# Machine-learning estimates for known or invented materials (not first-principles results)

When amorphous La62Si38 oxynitride with 30% N is calculated with ML-r²SCAN (remark: a learned potential made the glass), the predicted bandgap energy with band tails included is 3.0 eV.

We ran ML-HSE on a-Al0.77Ge0.23O1.1N0.35 (remark: a learned potential made the glass) and found that its predicted bandgap energy with band tails included is 3.9 eV.

When a-Si0.48Ta0.35Sr0.17O1.11N0.6 is calculated with ML-HSE (remark: a learned potential made the glass), the predicted bandgap energy with band tails included is 3.5 eV.

When a-Mg0.67Si0.33O1.02N0.21 is calculated with ML-r²SCAN (remark: a learned potential made the glass), the predicted bandgap energy with band tails included is 3.2 eV.

When a-S45Si28As27 is calculated with ML-r²SCAN+D3 (remark: a learned potential made the glass), the predicted bandgap without tail states is 2.3 eV.

We ran ML-HSE on amorphous As50Sr35Ti15 oxynitride with 14% N (remark: a learned potential made the glass) and found that its predicted bandgap energy with band tails included is 3.8 eV.

We ran ML-r²SCAN on a-SrO-SiO2-TiO2 (molar ratio 56:35:9) (remark: a learned potential made the glass) and found that its predicted bandgap energy with band tails included is 3.7 eV.

When amorphous Si53Mg31La16 oxynitride with 31% N is calculated with ML-HSE (remark: a learned potential made the glass), the predicted bandgap energy with band tails included is 4.3 eV.

We ran ML-HSE on a-Ga53Se31S16 (remark: a learned potential made the glass) and found that its predicted bandgap without tail states is 2.5 eV.

When amorphous Si75Ta25 oxynitride with 19% N is calculated with ML-r²SCAN (remark: a learned potential made the glass), the predicted bandgap energy with band tails included is 2.6 eV.

When a-Te43Si36Ge21 is calculated with ML-r²SCAN+D3 (remark: a learned potential made the glass), the predicted bandgap without tail states is 1.2 eV.

When a-Se71Ge18As11 is calculated with ML-r²SCAN+D3 (remark: a learned potential made the glass), the predicted bandgap without tail states is 1.8 eV.

We ran ML-r²SCAN on a-Te0.84Ta0.16O1.78N0.2 (remark: a learned potential made the glass) and found that its predicted bandgap energy with band tails included is 2.3 eV.

We ran ML-r²SCAN on a-Si0.88Sc0.12O1.18N0.51 (remark: a learned potential made the glass) and found that its predicted bandgap energy with band tails included is 3.3 eV.

We ran ML-r²SCAN+D3 on amorphous As48S46Se6 (remark: a learned potential made the glass) and found that its predicted bandgap without tail states is 1.9 eV.

We ran ML-r²SCAN+D3 on a-Te42Se38As11Ge9 (remark: a learned potential made the glass) and found that its predicted bandgap without tail states is 1.2 eV.

We ran ML-HSE on a-Y2O3-Al2O3-SiO2-La2O3 (molar ratio 33.3:26.5:29.1:11.1) (remark: a learned potential made the glass) and found that its predicted bandgap energy with band tails included is 5.4 eV.

When a-S73Ge17Te10 is calculated with ML-HSE (remark: a learned potential made the glass), the predicted bandgap without tail states is 2.6 eV.

When a-Se44As30Ge20Te6 is calculated with ML-HSE (remark: a learned potential made the glass), the predicted bandgap without tail states is 1.9 eV.

When a-Al2O3-SiO2-Y2O3 (molar ratio 27.9:52.9:19.1) is calculated with ML-HSE (remark: a learned potential made the glass), the predicted bandgap energy with band tails included is 5.6 eV.

When a-S59Ge26As15 is calculated with ML-HSE (remark: a learned potential made the glass), the predicted bandgap without tail states is 2.7 eV.

We ran ML-HSE on a-SiO2-Sc2O3 (molar ratio 87.6:12.4) (remark: a learned potential made the glass) and found that its predicted bandgap energy with band tails included is 5.7 eV.

We ran ML-r²SCAN+D3 on a-Ge60Te40 (remark: a learned potential made the glass) and found that its predicted bandgap without tail states is 1.0 eV.

When a-S66Sb25Ga9 is calculated with ML-HSE (remark: a learned potential made the glass), the predicted bandgap without tail states is 2.0 eV.